BaYFe7O10 (space group P-1) by ML-r2SCAN+U => conduction-band effective mass 12.5 mₑ
Hf(SO4)2 (space group Pnma) by ML-r2SCAN+rVV10 => conduction-band effective mass 1.60 mₑ
FeScBr6 (space group C2/c) by ML-r2SCAN+U+rVV10 => conduction-band effective mass 12.1 mₑ
GaAs3O9 (space group Cc) by ML-r2SCAN => conduction-band effective mass 0.46 mₑ